Surrogate-model predictions

* divanadium carbide (110) grown on barium cerate (001): ML-predicted r2SCAN+rVV10 (remark: this method failed a lab check: work of separation) work of separation 2.71 J/m²
* cubic niobium nitride (100) grown on Ba2ZrO4(001): ML-predicted r2SCAN+rVV10 (remark: this method failed a lab check: work of separation) work of separation 0.69 J/m²
* HfW2(100) grown on Hf5Ge3(10-10): ML-predicted r2SCAN+rVV10 work of separation 4.4 J/m²
* LiPb(10-11) grown on indium tantalate (010): ML-predicted r2SCAN+rVV10 (remark: this method failed a lab check: work of separation) work of separation 1.87 J/m²